Estimates from a network trained on simulations for materials that may not exist (not first-principles results).

1. W3SBr3Cl4 [P3m1, trigonal]: ML-r²SCAN+rVV10 electron m* (∥ c) 5.9 m0
2. Pu7Li8Na7Rb3Br46 [I-4, tetragonal]: ML-r²SCAN+rVV10 electron m* (∥ c) 19.0 m0
3. stannite SnCdCu2Te4: ML-r²SCAN+rVV10 electron m* (∥ c) 0.162 m0
4. KH3PO3F [P21/c, monoclinic]: ML-r2SCAN electron m* (∥ c) 0.85 m0
5. Na2CeVF8 [P2/m]: ML-r²SCAN+U electron m* (∥ c) 14.0 m0
6. MgLa2S4 [Pnma, orthorhombic]: ML-r²SCAN+rVV10 electron m* (∥ c) 1.66 m0
7. Si3PH9 [P21/c, monoclinic]: ML-r2SCAN electron m* (∥ c) 1.01 m0
8. RbBaInSnBr2F8 [P-1]: ML-r2SCAN electron m* (∥ c) 0.54 m0
9. NF3·HF [P-1, triclinic]: ML-r²SCAN+rVV10 electron m* (∥ c) 2.16 m0
10. Al3BC3 [P63/mmc, hexagonal]: ML-r²SCAN+rVV10 electron m* (∥ c) 0.66 m0
11. CaGaO(LaO3) [Ccc2]: ML-r2SCAN electron m* (∥ c) 0.53 m0
12. CrNiSbO6 [P42nm, tetragonal]: ML-r²SCAN+U electron m* (∥ c) 6.0 m0
13. Fr2OSeCl4 [Pbca, orthorhombic]: ML-r²SCAN+rVV10 electron m* (∥ c) 7.8 m0
14. Ca2Zn(PO4)2·2H2O [P-1]: ML-r2SCAN electron m* (∥ c) 0.50 m0
15. W2PuLiO8 [I-4, tetragonal]: ML-r2SCAN electron m* (∥ c) 25.1 m0
16. SnSb2I2 [P-3m1, trigonal]: ML-r²SCAN+rVV10 electron m* (∥ c) 0.59 m0